Formula & Symmetry & System & Theory & Vacuum work function [eV] \\
\hline
Cu$_{3}$BSe$_{4}$ & #31 & (210) facet & ML-DFT (r2SCAN) & 5.64 \\
Sc$_{21}$Fe$_{3}$Si$_{14}$As$_{2}$ & #70 & (001) facet & ML-DFT (r2SCAN) & 3.39 \\
YZrN$_{2}$ & #194 & (10$\bar{1}$0) facet & ML-DFT (r2SCAN) & 2.80 \\
Fe$_{5}$Pt$_{6}$Al & #65 & (201) facet & ML-DFT (r2SCAN) & 4.83 \\